Machine-learning estimates, not calculations

LaGa2(0001) [P6/mmm] grown on Ti5Te4(110) [I4/m]
functional: ML-estimated r2SCAN+rVV10
ideal work of separation (W_sep): 1.52 J m-2

aluminum(110) [Fm-3m] grown on Te2SO7(110) [Pmn2_1]
functional: ML-estimated r2SCAN+rVV10
remark: this method failed a lab check: work of separation
ideal work of separation (W_sep): 1.78 J m-2